Values estimated by a neural network for materials that may not exist (not calculations)

We ran ML-DFT-r2SCAN on Nb2GaMo [P63/mmc] and found that its direction-averaged coefficient of linear thermal expansion (CLTE) at room temperature is 7.0 10⁻⁶/K.
We ran ML-DFT-r2SCAN on Al5CrRh3Au3 [Immm] and found that its direction-averaged coefficient of linear thermal expansion (CLTE) at room temperature is 11.5 10⁻⁶/K.